# Properties predicted by machine learning (not calculations)

crystal, symmetry, case, functional, result
monoclinic RuGe, C2/m, "Ru_Ge + Ge_Ru antisite pair, charge: 0", ML-r2SCAN, energy to exchange two nearby atoms 1.88 eV
triclinic Ba₂S₂SeO₉, P1̄, -, ML-r2SCAN, static dielectric constant 8.4